Output of a DFT surrogate for possibly hypothetical materials:

| formula | theory | remark | electron barrier [eV] |
|---|---|---|---|
| AuCu3 on 4H-SiC(000-1) | ML-r2SCAN with HSE06 band edges | this method failed a lab check | 1.39 |
| WIr3 on AlGaAs2(001) | ML-r2SCAN with HSE06 band edges | this method failed a lab check | 0.91 |
| ReO3 on CdS(0001) | ML-r2SCAN with HSE06 band edges | this method failed a lab check | 0.69 |
| ScGa/boron arsenide (001) | ML-r2SCAN with HSE06 band edges | this method failed a lab check | 0.98 |
| TiPdGe/silicon(111) | ML-r2SCAN with HSE06 band edges | this method failed a lab check | 0.43 |
| V2Ga5/zinc oxide (10-10) | ML-r2SCAN with HSE06 band edges | this method failed a lab check | -0.11 |
| niobium dihydride/SiGe(110) | ML-r2SCAN with HSE06 band edges | this method failed a lab check | 0.58 |
| PtSn/silicon(001), with Te segregated at the interface | ML-r2SCAN with HSE06 band edges | this method failed a lab check | 0.52 |